Rough figures, taken from calculations and perturbed at random

approximate HSE run on cubic GaP in F-43m, no. 216, migration of the Si_{Ga}–V_{Ga} pair, zinc-blende, q=-2 finished: migration energy (E_m) for three-dimensional transport = 2.31 eV
approximate r²SCAN run on ZrSiO4 in I41/amd, C migration by the interstitial mechanism, zircon-type, charge -2 finished: energy barrier for migration along [1 0 0] = 1.97 eV
approximate r²SCAN run on tetragonal TiO₂ in P4₂/mnm, no. 136, Siᵢ diffusion, rutile, q=+4 finished: energy barrier for migration along [0 0 1] = 0.15 eV
approximate r²SCAN run on In2O3 in Ia-3, Hf migration by the vacancy mechanism, bixbyite, on In's site, paired with a vacancy of In, charge -2 finished: migration energy (E_m) for three-dimensional transport = 3.34 eV
approximate r²SCAN run on CdTe in F-43m, vanadium migration by the interstitial mechanism, zinc-blende, charge +2, unpaired electrons: 3 (remark: The search reached its limit of time before it had tried every likely hop, so a lower path is likelier than usual; By the program's test, r2SCAN's top is a crossing of two electronic states, and not a smooth saddle) finished: migration energy (E_m) for three-dimensional transport = 0.75 eV
approximate r²SCAN run on cubic ZnTe in F-43m, no. 216, Mnᵢ diffusion, zinc-blende, q=+1, unpaired electrons: 4 finished: migration energy (E_m) for three-dimensional transport = 0.7 eV
approximate r²SCAN run on cubic BAs in F-43m, no. 216, migration of the Zr_{B}–V_{B} pair, zinc-blende, q=-2 finished: migration energy (E_m) for three-dimensional transport = 2.76 eV
approximate r²SCAN run on monoclinic HfZrO₄ in Pc, no. 7, Tiᵢ diffusion, ordered ferroelectric, q=+4 (remark: The lowest form's or the saddle's largest moves, in the smaller cell and then in HSE06, add up to over 0.8 Å, so HSE06's value is less sure) finished: energy barrier for migration along [1 0 0] = 2.42 eV
approximate r²SCAN run on cubic CaF₂ in Fm-3m, no. 225, Sbᵢ diffusion, fluorite-type, q=-1 (remark: The lowest form's or the saddle's largest moves, in the smaller cell and then in HSE06, add up to over 0.8 Å, so HSE06's value is less sure) finished: migration energy (E_m) for three-dimensional transport = 0.36 eV
approximate r²SCAN run on hexagonal ZnO in P6₃mc, no. 186, Moᵢ diffusion, wurtzite, q=+4, unpaired electrons: 2 (remark: In r2SCAN a form with the displaced host atom further from the guest, or the host further rearranged, lies up to 0.8 eV below the lowest compact form) finished: ΔE_m for migration in the (0 0 1) plane = 2.1 eV
approximate r²SCAN run on cubic BN in F-43m, no. 216, Brᵢ diffusion, zinc-blende, q=+1 finished: migration energy (E_m) for three-dimensional transport = 5.58 eV
approximate HSE run on rhombohedral YOF in R-3m, no. 166, Bᵢ diffusion, rhombohedral, q=+3 (remark: In r2SCAN a form with the displaced host atom further from the guest, or the host further rearranged, lies up to 0.2 eV below the lowest compact form; In r2SCAN the search met a form with two or more host atoms on other elements' sites, 1.2 eV under the path's top) finished: ΔE_m for migration in the (0 0 1) plane = 0.72 eV
approximate HSE run on trigonal SiO₂ in P3₂21, no. 154, Beᵢ diffusion, α-quartz, q=+2 finished: energy barrier for migration along [0 0 1] = 0.56 eV
approximate r²SCAN run on cubic MgO in Fm-3m, no. 225, Geᵢ diffusion, rock-salt, q=+2 finished: migration energy (E_m) for three-dimensional transport = 1.44 eV
approximate r²SCAN run on cubic ZnS in F-43m, no. 216, migration of the Cu_{Zn}–V_{Zn} pair, zinc-blende, q=-2, unpaired electrons: 1 finished: migration energy (E_m) for three-dimensional transport = 1 eV
approximate HSE run on rhombohedral LiTaO₃ in R3c, no. 161, Zrᵢ diffusion, rhombohedral, q=+4 (remark: The r2SCAN search in the smaller supercell gave a path whose top lies 0.2 eV above this path's highest saddle in that same cell; In r2SCAN the search met a form with two or more host atoms on other elements' sites, 1.7 eV under the path's top) finished: migration energy (E_m) for three-dimensional transport = 4.48 eV
approximate HSE run on orthorhombic YF₃ in Pnma, no. 62, Hfᵢ diffusion, orthorhombic, q=+4 (remark: The lowest form's or the saddle's largest moves, in the smaller cell and then in HSE06, add up to over 0.8 Å, so HSE06's value is less sure) finished: energy barrier for migration along [0 1 0] = 0.93 eV
approximate r²SCAN run on hexagonal GaN in P6₃mc, no. 186, Niᵢ diffusion, wurtzite, q=+2, unpaired electrons: 2 finished: ΔE_m for migration in the (0 0 1) plane = 1.79 eV
approximate r²SCAN run on W in Im-3m, Ru migration by the vacancy mechanism, bcc, on W's site, paired with a vacancy of W finished: migration energy (E_m) for three-dimensional transport = 2 eV
approximate r²SCAN run on cubic C in Fd-3m, no. 227, Gaᵢ diffusion, diamond-cubic, q=+1 finished: energy barrier for migration along [0 1 1] = 3.33 eV
approximate r²SCAN run on AlN in P63mc, Zn migration by the interstitial mechanism, wurtzite, charge 0 finished: ΔE_m for migration in the (0 0 1) plane = 0.27 eV
approximate HSE run on hexagonal WS₂ in P6₃/mmc, no. 194, Nᵢ diffusion, bulk 2H, q=0, unpaired electrons: 1 finished: ΔE_m for migration in the (0 0 1) plane = 2.7 eV
approximate HSE run on hexagonal MoS₂ in P6₃/mmc, no. 194, Caᵢ diffusion, bulk 2H, q=+2 (remark: r2SCAN's barrier changed by -0.28 eV from the smaller supercell to the larger, so it may not be converged in the cell's size) finished: ΔE_m for migration in the (0 0 1) plane = 1.2 eV
approximate r²SCAN run on rhombohedral LaAlO₃ in R-3c, no. 167, Inᵢ diffusion, rhombohedral, q=+1 (remark: r2SCAN's barrier changed by -0.31 eV from the smaller supercell to the larger, so it may not be converged in the cell's size) finished: ΔE_m for migration in the (0 0 1) plane = 1.21 eV
approximate r²SCAN run on monoclinic ZrO₂ in P2₁/c, no. 14, Coᵢ diffusion, monoclinic, q=+2, unpaired electrons: 1 (remark: If the spin changes on the way, to 3 unpaired electrons, the barrier in r2SCAN could be as low as 2.90 eV; If the spin changes on the way, to 3 unpaired electrons, the barrier in HSE06 could be as low as 2.59 eV) finished: energy barrier for migration along [1 0 1] = 2.85 eV
approximate r²SCAN run on cubic Cu₂O in Pn-3m, no. 224, Naᵢ diffusion, cuprite, q=+1 finished: migration energy (E_m) for three-dimensional transport = 0.31 eV
approximate r²SCAN run on cubic Sc₂O₃ in Ia-3, no. 206, Gaᵢ diffusion, bixbyite, q=+1 finished: migration energy (E_m) for three-dimensional transport = 1.25 eV
approximate HSE run on tetragonal SnO₂ in P4₂/mnm, no. 136, migration of the Y_{Sn}–V_{Sn} pair, rutile, q=-5 (remark: r2SCAN's barrier changed by -0.40 eV from the smaller supercell to the larger, so it may not be converged in the cell's size; The guest and the vacancy have formal charges of one sign, so they may repel, and be kept together only by the definition) finished: migration energy (E_m) for three-dimensional transport = 2.63 eV
approximate HSE run on Ge in Fd-3m, P migration by the vacancy mechanism, diamond-cubic, on Ge's site, paired with a vacancy of Ge, charge -2, unpaired electrons: 1 (remark: At the lowest form or the saddle a carrier is only weakly bound, and spreads over much of the supercell) finished: migration energy (E_m) for three-dimensional transport = 1.57 eV
approximate r²SCAN run on cubic Ir in Fm-3m, no. 225, migration of the Si_{Ir}–V_{Ir} pair, fcc finished: migration energy (E_m) for three-dimensional transport = 1.64 eV
approximate r²SCAN run on Ti in P63/mmc, Al migration by the vacancy mechanism, hcp, on Ti's site, paired with a vacancy of Ti finished: ΔE_m for migration in the (0 0 1) plane = 1.04 eV
approximate HSE run on cubic SiC in F-43m, no. 216, Clᵢ diffusion, 3C, q=+1 finished: migration energy (E_m) for three-dimensional transport = 0.85 eV